Calculated results with some random noise added

Compound & Space group & System & Method & Remark & Result \\
\hline
A-lanthanum oxide & - & F substituting for O adjacent to Y substituting for La & approximate HSE06 & - & binding energy of the complex (energy cost of separating the pair) for Fermi level at the host's own trapped hole's level -0.12 eV \\
4H-silicon carbide & - & Cl substituting for C adjacent to Ga substituting for Si & approximate HSE06 & - & transition level ε(+1/0) measured from the VBM 2.29 eV \\
monoclinic HfO2 & P21/c & N on O's site next to Y on Hf's site & approximate HSE06 & the host may rearrange around N_O–Y_Hf(+2); the host may rearrange around N_O(+3) & binding energy of the complex (energy cost of separating the pair) for (N$_{O}$-Y$_{Hf}$) (q = +2) from N$_{O}$ (q = +3) + Y$_{Hf}$ (q = -1) 1.27 eV \\
aluminum nitride & - & Hf substituting for Al adjacent to Li substituting for Al & approximate HSE06 & - & transition level ε(0/-1) measured down from the CBM 4.41 eV \\
alpha-quartz silica & - & Al substituting for Si adjacent to Ga substituting for Si & approximate HSE06 & - & binding energy of the complex (energy cost of separating the pair) for neutral defects 0.91 eV \\
monoclinic zirconia & P2$_1$/c, No. 14 & Ta hopping between interstitial positions, 5+ charge state & approximate r2SCAN & The lowest form's or the saddle's largest moves, in the smaller cell and then in HSE06, add up to over 0.8 Å, so HSE06's value is less sure & migration barrier along [1 0 1] 1.57 eV \\
silicon & - & substitutional N impurity adjacent to a C interstitial & approximate HSE06 & - & binding energy of the complex (energy cost of separating the pair) for (N$_{Si}$-C$_{i}$) (q = 0) from N$_{Si}$ (q = 0) + C$_{i}$ (q = 0) 3.58 eV \\
zinc-blende ZnSe & F-43m & Al on Zn's site next to Al on Zn's site & approximate HSE06 & - & binding energy of the complex (energy cost of separating the pair) for (Al$_{Zn}$-Al$_{Zn}$) (q = +2) from Al$_{Zn}$ (q = +1) + Al$_{Zn}$ (q = +1) -0.23 eV \\
bulk 2H-tungsten diselenide & P6$_3$/mmc, No. 194 & diffusion of the O$_{Se}$-V$_{Se}$ complex, neutral charge state & approximate r2SCAN & - & (0 0 1) in-plane migration barrier 3.67 eV \\
anatase titanium dioxide & I4$_1$/amd, No. 141 & Cl hopping between interstitial positions, 1- charge state & approximate r2SCAN & - & (0 0 1) in-plane migration barrier 0.28 eV \\
CaF2 & Fm-3m & vacancy of F next to a vacancy of F & approximate HSE06 & - & binding energy of the complex (energy cost of separating the pair) for (V$_{F}$-V$_{F}$) (q = 0) from V$_{F}$ (q = 0) + V$_{F}$ (q = 0) 1.18 eV \\
wurtzite beryllium oxide & P6$_3$mc, No. 186 & B substituting for Be & approximate HSE06 & - & transition level ε(+1/-1) measured from the VBM 6.97 eV \\
wurtzite ZnO & P63mc & Cu on Zn's site next to interstitial H & approximate HSE06 & - & binding energy of the complex (energy cost of separating the pair) for neutral defects 1.3 eV \\
magnesium oxide & - & B substituting for Mg adjacent to Ti substituting for Mg & approximate HSE06 & B_Mg–Ti_Mg(-2) has rearranged away from the named sites; the host may rearrange around B_Mg–Ti_Mg(-2); some electrons of B_Mg–Ti_Mg(-2) may be the host's own; B_Mg–Ti_Mg can rearrange into a lower defect & transition level ε(-1/-2) measured down from the CBM 0.62 eV \\
rhombohedral lanthanum aluminate & R-3c, No. 167 & Mg substituting for Al adjacent to N substituting for O & approximate HSE06 & - & transition level ε(-1/-2) measured from the VBM 2.43 eV \\
HZO & Pc, No. 7 & Al substituting for Hf adjacent to La substituting for Zr, chemically ordered alloy & approximate HSE06 & Al_Hf–La_Zr(0) can rearrange into a lower defect; the host may rearrange around Al_Hf–La_Zr(0); Al_Hf–La_Zr can rearrange into a lower defect & transition level ε(0/-2) measured from the VBM 1.42 eV \\
gallium nitride & - & Mg substituting for Ga adjacent to a N monovacancy & approximate HSE06 & - & transition level ε(+2/0) measured from the VBM 0.72 eV \\
zinc-blende SiGe & - & silicon divacancy, chemically ordered alloy & approximate HSE06 & v_Si–v_Si(0) can rearrange into a lower defect; v_Si–v_Si can rearrange into a lower defect & binding energy of the complex (energy cost of separating the pair) for neutral defects 0.96 eV \\
2H-molybdenum disulfide & P6$_3$/mmc, No. 194 & molybdenum–sulfur divacancy & approximate HSE06 & - & binding energy of the complex (energy cost of separating the pair) for (V$_{Mo}$-V$_{S}$) (q = -2) from V$_{Mo}$ (q = -1) + V$_{S}$ (q = -1) 2.16 eV \\
gallium arsenide & - & As-on-Ga antisite defect adjacent to In substituting for Ga & approximate HSE06 & - & binding energy of the complex (energy cost of separating the pair) for neutral defects 0.13 eV \\
α-quartz germanium dioxide & P3$_1$21, No. 152 & Br hopping between interstitial positions, 1- charge state & approximate HSE06 & - & migration barrier along [0 0 1] 0.01 eV \\
β-Si3N4 & P63/m & Mg on Si's site next to Mg on Si's site & approximate HSE06 & Mg_Si–Mg_Si(-4) may not be converged & transition level ε(-3/-4) measured from the VBM 2.78 eV \\
rutile tin dioxide & - & Ga substituting for Sn adjacent to Zn substituting for Sn & approximate HSE06 & - & binding energy of the complex (energy cost of separating the pair) for (Ga$_{Sn}$-Zn$_{Sn}$) (q = -3) from Ga$_{Sn}$ (q = -1) + Zn$_{Sn}$ (q = -2) -0.68 eV \\
zinc-blende boron nitride & F-43m, No. 216 & diffusion of the Ga$_{B}$-V$_{B}$ complex, 3- charge state & approximate r2SCAN & - & 3D migration energy barrier E$_m$ 3.37 eV \\